Estimates, from a fitted model

Each compound, then its ML-estimated Debye temperature [K]
CePd2Sb2 is 200
SbTe13 is 150
Eu3Sn (P63/mmc) is 160
K4PtS8Sb2 is 210
Cs2Pd3Se4 is 130
LiCuPO4 is 520
Ru2Sr is 220
FeSb0.85As0.15 is 330
LiScTe2 is 230
Br2H4Nb6O is 320
Mg3Fe2Ge3O12 is 630
AlNOSc3 (P63/mmc) is 620
BrDy is 180
Sn15Ir2S15 is 230
Hf2O7Sm2 is 460
GaNb0.4Ni2Zr0.6 is 300